# Learned estimates of DFT results for known or invented materials (not first-principles results)

When triclinic Se3Lu2N4 (space group P-1) is calculated with ML-r²SCAN, the r2SCAN gap without the coupling is 1.3 eV.
We ran ML-r²SCAN on GaFe7O8F8 (space group Cm) and found that its r2SCAN gap without the coupling is 1.7 eV.